Estimates for ideal, clean interfaces

Task: estimate the ML-estimated r2SCAN+rVV10 result for the MnPt(101)/PtGe2(010) interface.
Answer: work of separation 2.55 J/m²

Task: estimate the ML-estimated r2SCAN+rVV10 result for the Ti3AlN(110)/Pr2O2Se(01-11) interface (remark: this method failed a lab check: work of separation).
Answer: work of separation 2.2 J/m²

Q: What does ML-estimated r2SCAN+rVV10 give for the LaPb3(110)/LiTl(110) interface?
A: The work of separation is 1.14 J/m².

Task: estimate the ML-estimated r2SCAN+rVV10 result for the Cu(100)/NbIr(101) interface.
Answer: work of separation 3.87 J/m²

Q: What does ML-estimated r2SCAN+rVV10 give for the fcc Co(110)/CdCN2(01-12) interface (remark: this method failed a lab check: work of separation)?
A: The work of separation is 1.23 J/m².

Q: What does ML-estimated r2SCAN+rVV10 give for the YGa2(0001)/Rb2PtS2(001) interface (remark: this method failed a lab check: work of separation)?
A: The work of separation is 0.45 J/m².

Q: What does ML-estimated r2SCAN+rVV10 give for Zn(0001) bonded to zinc blende-type BN(110) (remark: this method failed its lab check)?
A: The work of separation is 0.62 J/m².

Q: What does ML-estimated r2SCAN+rVV10 give for the TiGa3(101)/K2Se3(110) interface (remark: this method failed a lab check: work of separation)?
A: The work of separation is 1.35 J/m².

Task: estimate the ML-estimated r2SCAN+rVV10 result for P-421c Pd4S(100) on Fm-3m Yb(100).
Answer: work of separation 3.27 J/m²

Task: estimate the ML-estimated r2SCAN+rVV10 result for the Pr2O2Te(101)/HfGeO4(112) interface.
Answer: work of separation 1.18 J/m²

Q: What does ML-estimated r2SCAN+rVV10 give for the Pt3Si(11-1)/TlF(100) interface (remark: this method failed a lab check: work of separation)?
A: The work of separation is 0.84 J/m².

Q: What does ML-estimated r2SCAN+rVV10 give for P6/mmm YbSi2(11-20) on Fm-3m Co(110)?
A: The work of separation is 3.01 J/m².

Task: estimate the ML-estimated r2SCAN+rVV10 result for P63/mcm Hf5Al3N(10-10) on P-6m2 TaN(10-11).
Answer: work of separation 3.85 J/m²

Task: estimate the ML-estimated r2SCAN+rVV10 result for the TaN(10-10) [P-62m]/ScB12(110) interface.
Answer: work of separation 4.16 J/m²

Task: estimate the ML-estimated r2SCAN+rVV10 result for Cd(0001) bonded to B-terminated YB2(0001) (remark: this method has passed no lab check, and failed one on pairs that react).
Answer: work of separation 2.15 J/m²

Task: estimate the ML-estimated r2SCAN+rVV10 result for the Nb3Ge(111)/AlNbO4(001) interface (remark: this method failed a lab check: work of separation).
Answer: work of separation 1.33 J/m²

Task: estimate the ML-estimated r2SCAN+rVV10 result for I-42m Cu2CdSnTe4(101) on C2/m MgV2O6(001).
Answer: work of separation 0.25 J/m²

Q: What does ML-estimated r2SCAN+rVV10 give for the Rb2PtS2(001)/YAlO3(100) interface?
A: The work of separation is 0.4 J/m².

Task: estimate the ML-estimated r2SCAN+rVV10 result for the CdSiAs2(101)/PbS(100) interface.
Answer: work of separation 0.31 J/m²

Q: What does ML-estimated r2SCAN+rVV10 give for the Rh2O3(001)/Xe(110) interface?
A: The work of separation is 0.32 J/m².

Q: What does ML-estimated r2SCAN+rVV10 give for the Th(111)/ScAuSn(110) interface (remark: this method failed a lab check: work of separation)?
A: The work of separation is 2.6 J/m².

Task: estimate the ML-estimated r2SCAN+rVV10 result for the WSi2(101)/BaAl2Te4(100) interface (remark: this method failed a lab check: work of separation).
Answer: work of separation 0.72 J/m²

Task: estimate the ML-estimated r2SCAN+rVV10 result for the Mo3Te4(10-11)/PbTe(100) interface (remark: this method failed a lab check: work of separation).
Answer: work of separation 0.4 J/m²

Task: estimate the ML-estimated r2SCAN+rVV10 result for P63/mmc VP(10-10) on Pm-3m Pd3Sn(110).
Answer: work of separation 2.91 J/m²

Task: estimate the ML-estimated r2SCAN+rVV10 result for the ZnGa2O4(110)/GdAlO3(100) interface.
Answer: work of separation 1.82 J/m²

Q: What does ML-estimated r2SCAN+rVV10 give for the TaP(001)/CoAl(110) interface?
A: The work of separation is 4.63 J/m².

Task: estimate the ML-estimated r2SCAN+rVV10 result for the PdTe2(0001)/ilmenite-type CaSnO3(0001) interface (remark: this method failed a lab check: work of separation).
Answer: work of separation 0.42 J/m²

Q: What does ML-estimated r2SCAN+rVV10 give for the Hf5Ge3(10-10)/LaN(100) interface (remark: this method failed a lab check: work of separation)?
A: The work of separation is 2.73 J/m².

Q: What does ML-estimated r2SCAN+rVV10 give for the ZrRh3(110)/TaGe2(10-10) interface?
A: The work of separation is 4.42 J/m².

Task: estimate the ML-estimated r2SCAN+rVV10 result for the PdCoO2(0001)/Pd3Te2(021) interface.
Answer: work of separation 3.14 J/m²

Task: estimate the ML-estimated r2SCAN+rVV10 result for Sr(001) bonded to RuSi(110) (remark: this method has passed no lab check, and failed one on pairs that react).
Answer: work of separation 1.77 J/m²

Task: estimate the ML-estimated r2SCAN+rVV10 result for P-3m1 SiTe2(01-11) on I4/mmm Pt2Si(101).
Answer: work of separation 1.35 J/m²